Machine-learning estimates, not calculations

Compound  Space group  Case  Theory  Remark  Result
zircon-type HfSiO4  -  complex of Ba at a site normally held by Si and Ti substituting for Hf at nearest-neighbour separation  ML-estimated HSE06  shallow levels aren't counted  transition level above valence band (+2/+1) 0.59 eV
wurtzite ZnO  -  sulfur substituting for oxygen next to interstitial iron  ML-predicted HSE06  shallow levels aren't counted  thermodynamic +2/+1 level above the valence band 1.36 eV
polar orthorhombic HfO2  -  Co_int [+1]  surrogate r2SCAN  -  migration barrier 1.95 eV
monoclinic ZrO2  -  complex of Cl substituting for O and Te on the O site  ML-HSE06  -  binding energy, neutral complex from neutral partners 0.63 eV
cubic Y2O3  Ia-3  Ge substituting for Y adjacent to substitutional Ba on the Y site  surrogate HSE06  shallow levels aren't counted  0/-2 thermodynamic level (from VBM) 3.98 eV
Ge  Fd-3m  Cl migration by the vacancy mechanism, diamond-cubic, on Ge's site, paired with a vacancy of Ge, charge -1  estimated HSE06  -  diffusion barrier 1.66 eV
AlAs  F-43m  Ga(i) [+1], zinc-blende  ML-predicted HSE06  -  migration energy 1.23 eV
NiSi2  Fm-3m  interstitial H atoms, fluorite-type  ML-predicted r2SCAN  -  kinetic barrier to long-range diffusion 0.41 eV
silicon  -  Au on Si's site next to interstitial Ni  surrogate HSE06  shallow levels aren't counted  +1/0 thermodynamic level (from VBM) 0.2 eV
hexagonal La2O3  -  nearest-neighbor pair of a vacancy on the O site and a Mg_La substitution  ML-estimated HSE06  shallow levels aren't counted  energy of the -1/-3 transition above the valence band top 5.15 eV
tetragonal GeO2  -  single F atom replacing O paired with an extra Mn atom between lattice sites at nearest-neighbour distance  ML-predicted HSE06  -  complex binding energy, F_O(+1) + Mn_i(+2) → F_O–Mn_i(+3) -0.67 eV
tetragonal SrTiO3  -  Ga_Ti-O_i pair  ML-predicted HSE06  -  energy gain upon Ga_Ti(-1) + O_i(-2) → Ga_Ti–O_i(-3) 0.02 eV
wurtzite AlN  -  Mn on Al's site next to interstitial O  ML-estimated HSE06  -  defect-pair binding energy for Mn_Al(+2) + O_i(0) → Mn_Al–O_i(+2) 0.43 eV
GaP  F-43m  migration of interstitial hafnium, zinc-blende, charge +2  ML-estimated r2SCAN  -  kinetic barrier to long-range diffusion 1.72 eV
CdTe  F-43m  migration of interstitial Mo, zinc-blende, charge 0  ML-predicted HSE06  -  migration barrier 0.87 eV
zinc-blende ZnSe  -  La on the Zn site paired with interstitial N  ML-HSE06  -  binding energy (attraction positive) for La_Zn(+1) + N_i(-1) → La_Zn–N_i(0) 0.78 eV